# Learned estimates of DFT results for materials that may not exist

orthorhombic SrCaSn (Pnma), aluminum substituting for tin (AlSn)
functional: ML-HSE06
remark: further charges may be stable
ε(+/0) − E_v: 0.01 eV